Properties predicted by machine learning for real and hypothetical materials (not simulated directly)

ML-r²SCAN predicts that Mo2MnO7 (No. 15) has a shear modulus of 19.9 GPa.